Estimates from a network trained on simulations for known or invented materials:

With ML-r2SCAN with HSE06's shift, we obtain for melt-quenched amorphous hafnium silicon niobium oxide (Si/(Hf+Si+Nb) = 0.29, Nb/(Hf+Si+Nb) = 0.2) (remark: a learned potential made the glass; this method failed a lab check) an estimated Tauc gap of 4.5 eV. Calculations on melt-quenched amorphous AlSiON (28.3 at.% Al, 12.1 at.% Si, 45.3 at.% O and 14.3 at.% N) with ML-r2SCAN with HSE06's shift (remark: a learned potential made the glass; this method failed a lab check) yield an estimated Tauc gap of 5.2 eV. Calculations on melt-quenched amorphous lanthanum titanium oxide (Ti/(La+Ti) = 0.49) with ML-r2SCAN with HSE06's shift (remark: a learned potential made the glass; this method failed a lab check) yield an estimated Tauc gap of 4.6 eV. Calculations on melt-quenched amorphous aluminum silicon boron calcium oxide (Si/(Al+Si+B+Ca) = 0.29, B/(Al+Si+B+Ca) = 0.22, Ca/(Al+Si+B+Ca) = 0.2) with ML-r2SCAN with HSE06's shift (remark: a learned potential made the glass; this method failed a lab check) yield an estimated Tauc gap of 6.6 eV. Calculations on melt-quenched amorphous Ta–Sb (56 at.% Ta and 44 at.% Sb) with ML-r2SCAN with HSE06's shift (remark: a learned potential made the glass; this method failed a lab check) yield an estimated Tauc gap of 2.1 eV. With ML-r2SCAN with HSE06's shift, we obtain for melt-quenched amorphous niobium tantalum germanium oxide (Ta/(Nb+Ta+Ge) = 0.41, Ge/(Nb+Ta+Ge) = 0.05) (remark: a learned potential made the glass; this method failed a lab check) an estimated Tauc gap of 4.3 eV. Calculations on amorphous Si44B27Ti16Zr13 oxide with ML-r2SCAN with HSE06's shift (remark: a learned potential made the glass; this method failed a lab check) yield an estimated Tauc gap of 4.8 eV. Calculations on amorphous Si89Ca11 oxynitride with 47% N with ML-r2SCAN with HSE06's shift (remark: a learned potential made the glass; this method failed a lab check) yield an estimated Tauc gap of 5.2 eV. With ML-r2SCAN with HSE06's shift, we obtain for a-Ta–As (62 at.% Ta and 38 at.% As) (remark: a learned potential made the glass; this method failed a lab check) an estimated Tauc gap of 2.7 eV. With ML-r2SCAN with HSE06's shift, we obtain for melt-quenched amorphous tantalum barium niobium gallium oxide (Ba/(Ta+Ba+Nb+Ga) = 0.27, Nb/(Ta+Ba+Nb+Ga) = 0.15, Ga/(Ta+Ba+Nb+Ga) = 0.05) (remark: a learned potential made the glass; this method failed a lab check) an estimated Tauc gap of 4.7 eV. With ML-r2SCAN with HSE06's shift, we obtain for amorphous Hf45Al39Ta16 oxynitride with 50% N (remark: a learned potential made the glass; this method failed a lab check) an estimated Tauc gap of 3.4 eV. With ML-r2SCAN with HSE06's shift, we obtain for melt-quenched amorphous silicon titanium hafnium oxide (Si0.68Ti0.22Hf0.1O2) (remark: a learned potential made the glass; this method failed a lab check) an estimated Tauc gap of 4.8 eV. Calculations on amorphous Fe69B31 oxynitride with 39% N with ML-r2SCAN with HSE06's shift (remark: a learned potential made the glass; this method failed a lab check) yield an estimated Tauc gap of 3.3 eV. With ML-r2SCAN with HSE06's shift, we obtain for melt-quenched amorphous Mg–Sb–Te (12 at.% Mg, 16 at.% Sb and 72 at.% Te) (remark: a learned potential made the glass; this method failed a lab check) an estimated Tauc gap of 0.7 eV. With ML-r2SCAN with HSE06's shift, we obtain for amorphous As17Ge23Te44Se16 (remark: a learned potential made the glass; this method failed a lab check) an estimated Tauc gap of 0.8 eV. Calculations on melt-quenched amorphous Sb–B–Se–S (37 at.% Sb, 11 at.% B, 13 at.% Se and 39 at.% S) with ML-r2SCAN with HSE06's shift (remark: a learned potential made the glass; this method failed a lab check) yield an estimated Tauc gap of 1.3 eV. With ML-r2SCAN with HSE06's shift, we obtain for melt-quenched amorphous hafnium barium oxide (Ba/(Hf+Ba) = 0.14) (remark: a learned potential made the glass; this method failed a lab check) an estimated Tauc gap of 5.5 eV. With ML-r2SCAN with HSE06's shift, we obtain for melt-quenched amorphous AlMgON (39.8 at.% Al, 7.6 at.% Mg, 23.1 at.% O and 29.5 at.% N) (remark: a learned potential made the glass; this method failed a lab check) an estimated Tauc gap of 3.9 eV. Calculations on melt-quenched amorphous silicon zirconium titanium oxide (Si0.36Zr0.33Ti0.31O2) with ML-r2SCAN with HSE06's shift (remark: a learned potential made the glass; this method failed a lab check) yield an estimated Tauc gap of 4.5 eV. Calculations on melt-quenched amorphous AlLaON (36.7 at.% Al, 5 at.% La, 49.5 at.% O and 8.7 at.% N) with ML-r2SCAN with HSE06's shift (remark: a learned potential made the glass; this method failed a lab check) yield an estimated Tauc gap of 5.3 eV. With ML-r2SCAN with HSE06's shift, we obtain for melt-quenched amorphous TiCaON (38.7 at.% Ti, 1.2 at.% Ca, 22.8 at.% O and 37.2 at.% N) (remark: a learned potential made the glass; this method failed a lab check) an estimated Tauc gap of 2.8 eV. With ML-r2SCAN with HSE06's shift, we obtain for melt-quenched amorphous ZrAlHfON (17.6 at.% Zr, 15.5 at.% Al, 7.8 at.% Hf, 29.6 at.% O and 29.6 at.% N) (remark: a learned potential made the glass; this method failed a lab check) an estimated Tauc gap of 3.3 eV. With ML-r2SCAN with HSE06's shift, we obtain for amorphous Ge37Ga18Sb7Te38 (remark: a learned potential made the glass; this method failed a lab check) an estimated Tauc gap of 0.5 eV. Calculations on melt-quenched amorphous niobium zirconium titanium oxide (Zr/(Nb+Zr+Ti) = 0.14, Ti/(Nb+Zr+Ti) = 0.06) with ML-r2SCAN with HSE06's shift (remark: a learned potential made the glass; this method failed a lab check) yield an estimated Tauc gap of 4.2 eV. Calculations on melt-quenched amorphous lanthanum titanium oxide (Ti/(La+Ti) = 0.27) with ML-r2SCAN with HSE06's shift (remark: a learned potential made the glass; this method failed a lab check) yield an estimated Tauc gap of 4.7 eV. With ML-r2SCAN with HSE06's shift, we obtain for melt-quenched amorphous tantalum silicon titanium oxide (Si/(Ta+Si+Ti) = 0.21, Ti/(Ta+Si+Ti) = 0.19) (remark: a learned potential made the glass; this method failed a lab check) an estimated Tauc gap of 4.5 eV. With ML-r2SCAN with HSE06's shift, we obtain for melt-quenched amorphous tantalum titanium lanthanum potassium oxide (Ti/(Ta+Ti+La+K) = 0.36, La/(Ta+Ti+La+K) = 0.1, K/(Ta+Ti+La+K) = 0.06) (remark: a learned potential made the glass; this method failed a lab check) an estimated Tauc gap of 4.3 eV. Calculations on amorphous Ta63Zr30Al7 oxide with ML-r2SCAN with HSE06's shift (remark: a learned potential made the glass; this method failed a lab check) yield an estimated Tauc gap of 4.8 eV. Calculations on amorphous Si70Mg30 oxynitride with 25% N with ML-r2SCAN with HSE06's shift (remark: a learned potential made the glass; this method failed a lab check) yield an estimated Tauc gap of 5.5 eV. Calculations on melt-quenched amorphous Bi–In–Te (40 at.% Bi, 17 at.% In and 43 at.% Te) with ML-r2SCAN with HSE06's shift (remark: a learned potential made the glass; this method failed a lab check) yield an estimated Tauc gap of 0.6 eV. With ML-r2SCAN with HSE06's shift, we obtain for amorphous Sb21In15Nb41Ag23 (remark: a learned potential made the glass; this method failed a lab check) an estimated Tauc gap of 1.9 eV. Calculations on melt-quenched amorphous aluminum boron silicon oxide (B/(Al+B+Si) = 0.2, Si/(Al+B+Si) = 0.07) with ML-r2SCAN with HSE06's shift (remark: a learned potential made the glass; this method failed a lab check) yield an estimated Tauc gap of 6.1 eV.